Surrogate-model predictions

compound & symmetry & case & method & remark & result \\
\hline
cubic Sc2O3 & Ia-3 & Ga on O's site next to Sb on Sc's site & ML-HSE & shallow levels aren't counted & transition level below conduction band (+2/+1) 3.14 eV \\
4H-SiC & P63mc & S on Si's site next to Sc on Si's site & estimated HSE & - & binding energy (positive if they attract) (S_Si(+1) + Sc_Si(-1) → S_Si–Sc_Si(0)) 0.81 eV \\
baddeleyite-type HfO2 & - & P_O–Co_i complex & ML-HSE & - & binding energy (positive if they attract) (P_O(+5) + Co_i(+3) → P_O–Co_i(+8)) -2.06 eV \\
Y3Al5O12 & Ia-3d & Co migration by the interstitial mechanism, garnet, charge +2 & estimated r²SCAN & - & migration barrier 0.71 eV \\
GaSb & - & interstitial hafnium (Hf_i) diffusion, q=+4 & ML-r²SCAN & - & migration barrier 1.66 eV \\
beta-Si3N4 & P63/m & Sn on Si's site next to Ti on Si's site & ML-estimated HSE & shallow levels aren't counted & transition level above valence band (-2/-3) 4.63 eV \\
Ge & - & B_Ge–Sb_Ge complex & ML-estimated HSE & - & binding energy (positive if they attract) (B_Ge(-1) + Sb_Ge(+1) → B_Ge–Sb_Ge(0)) 0.34 eV \\
rutile O2Ti & P4_2/mnm & C_O–Li_Ti complex & ML-estimated HSE & shallow levels aren't counted & transition level above valence band (-3/-4) 2.96 eV \\
Al2O3 & C2/m & W migration by the vacancy mechanism, θ-phase, on Al's site, paired with a vacancy of Al, charge -2 & surrogate HSE & - & migration barrier 2.98 eV \\
Si & - & Ag_Si–Na_i complex & ML-predicted HSE & shallow levels aren't counted & transition level above valence band (0/-1) 0.77 eV \\
CuAu-I ordered InGaAs2 & P-4m2 & Cl on As's site next to Y on In's site, an ordered alloy & ML-HSE & - & binding energy (positive if they attract) (Cl_As(0) + Y_In(0) → Cl_As–Y_In(0)) 0.45 eV \\
monoclinic Ga2O3 & - & Hf_Ga–Li_i complex & ML-HSE & - & binding energy (positive if they attract) (Hf_Ga(+1) + Li_i(+1) → Hf_Ga–Li_i(+2)) -0.39 eV \\